Estimated by a model fitted to DFT

formula & functional & remark & result \\
\hline
Mo(110)–TaSi$_2$(0001) (C40 type) interface & surrogate r²SCAN+rVV10 & this method has passed no lab check, and failed one on pairs that react & reversible work per unit area to separate the interface into two free surfaces 4.88 J m⁻² \\
cubic ScSb(100) on top of monoclinic CuAl(001) & surrogate r²SCAN+rVV10 & - & work per unit area to separate the interface into two free surfaces 2.08 J m⁻² \\
Cu(001) on Li3PO4(110) (lithiophosphate structure) & surrogate r²SCAN+rVV10 & this method failed a lab check: a work of adhesion's change between two substrates & reversible work per unit area to separate the interface into two free surfaces 0.6 J m⁻² \\
cubic TmAu(110) on top of rhombohedral MoB$_2$(10$\bar{1}$4) & surrogate r²SCAN+rVV10 & - & work per unit area to separate the interface into two free surfaces 2.83 J m⁻² \\
hexagonal V$_2$GaC(0001) on top of cubic Li(100) & surrogate r²SCAN+rVV10 & - & work per unit area to separate the interface into two free surfaces 2.07 J m⁻² \\
trigonal Hf$_2$N$_2$S(0001) on top of cubic PbSe(100) & surrogate r²SCAN+rVV10 & - & work per unit area to separate the interface into two free surfaces 0.66 J m⁻² \\
orthorhombic RuB$_2$(100) on top of cubic TbHg(110) & surrogate r²SCAN+rVV10 & - & work per unit area to separate the interface into two free surfaces 2.94 J m⁻² \\
hexagonal MoN(10$\bar{1}$1) on top of orthorhombic Pd$_3$B(001) & surrogate r²SCAN+rVV10 & - & work per unit area to separate the interface into two free surfaces 3.24 J m⁻² \\
cubic ZnGa$_2$O$_4$(100) on top of tetragonal ZnIn$_2$Se$_4$(100) & surrogate r²SCAN+rVV10 & - & work per unit area to separate the interface into two free surfaces 0.93 J m⁻² \\
hexagonal ZrB$_2$(0001) on top of orthorhombic BaGeO$_3$(001) & surrogate r²SCAN+rVV10 & this method failed a lab check: work of separation & work per unit area to separate the interface into two free surfaces 1.23 J m⁻² \\
Pm-3m YB6(111) on P63/mmc Zr2InN(0001) & surrogate r²SCAN+rVV10 & - & work per unit area to separate the interface into two free surfaces 3.5 J m⁻² \\
cubic Ca(110) on top of cubic NbC(100) & surrogate r²SCAN+rVV10 & - & work per unit area to separate the interface into two free surfaces 1.33 J m⁻² \\